Estimates, from a fitted model

For each compound: ML-estimated band gap [eV]; ML-estimated static dielectric constant; ML-estimated Young's modulus [GPa]; ML-estimated highest phonon frequency [cm-1]
AlGeSe (No. 166) = 1.7 10.1 54 414
CuIn₀.₆₃Ga₀.₃₇Se₂ = 1.2 11.5 65 241
MnSiB₆ = 1.4 16.9 444 947
Sn₀.₈₆Mn₀.₁₄O₂ = 3.3 14.7 256 791
Ni5B3O9Cl = 3.8 7.1 163 1284
Li0.1Zn0.9Ge1.57Ga0.43N3 = 3.2 9.9 245 817
RuSi₀.₆Ge₀.₄ = 0.23 48.2 254 419
NaEu2GaTe4 = 1.4 13.4 36.9 182
Al8Tl4Sn5S26W = 2.3 14.8 35.6 525
Cu₀.₀₂Zn₀.₉₈O = 3.2 8.6 116 559
AgLaS₃ = 1.8 17.9 64 360
Mg0.8Co0.2SiN2 (Pna21) = 3.9 9.5 263 1006
Si₀.₇₅Sn₀.₂₅ (No. 227) = 0.8 13.4 119 480
Sn₀.₁₅Te₀.₃Pb₀.₇Se₀.₈₅ = 0.33 175 45.5 140
Sb2Te1.74S1.26 = 0.55 174 43.4 231
GeNF = 4.2 8.6 122 897
Eu₃Li₂Ge₂Se₈ = 2.0 11.3 46.5 311
BaSr₅O₆ (No. 12) = 5.0 17.4 131 368
Ce3Fe0.1Al0.8Ga0.8S7 = 2.2 13.9 73 426
BiOBr₀.₆₃I₀.₃₇ = 1.9 40.5 54 481
Ba₀.₉Fe₀.₁Pr₂PdO₅ = 2.1 24.5 150 673
Nd₂ScSbO₆ (No. 14) = 3.2 21.3 135 677
Li₀.₂₄Ga₁.₈Se₂.₇₆ = 2.4 9.9 54 357
CdGaAl₀.₈In₀.₂S₄ = 3.5 8.7 58 437